Estimates, from a fitted model

# ML-estimated Debye temperature θ_D [K]; ML-estimated formation enthalpy [eV atom⁻¹]
Y2.66Ag0.34Pd2: 226, -0.77
Au0.67Pt0.33Te2: 182, -0.14
Hf0.8Ti0.2Al3: 481, -0.39
ErOs2: 270, -0.31
Cd2Si: 273, 0.02
PPt2: 204, -0.44
Nd6YP13: 342, -1.23
In17S15: 212, -0.66
Cu0.009Ag0.291TaS2: 240, -1.08
Cr3AsC: 490, -0.21
ZrZnRh2: 368, -0.83
YZr5: 272, -0.06
ZrRuNbGe: 365, -0.70
Br0.02I0.98K: 130, -1.71
GaSn3As2 (space group P1): 239, -0.15
V3CdIr: 357, -0.19
CuRh2Se3.91Te0.09: 196, -0.44
Al10YbZr2: 491, -0.44
C0.99Ni0.01: 1927, 0.01
CaCuSi: 365, -0.41
HfS2Ga4 (space group I4/mmm): 276, -0.75
BPdSb (space group F-43m): 312, -0.12
LiCa3BeMg6P7: 468, -0.99
CePt2B2I: 246, -0.79